Crystal, Space group, Method, Remark, Result
Ti(0001) on Mo2C(110) (ζ-Fe2N structure), -, ML-r2SCAN+rVV10, this method failed a lab check, interfacial work of separation 5.21 J/m^2
hexagonal O₃RaZr, P6₃/mmc, ML-DD-r2SCANH with spin-orbit coupling, -, predicted energy gap 5.45 eV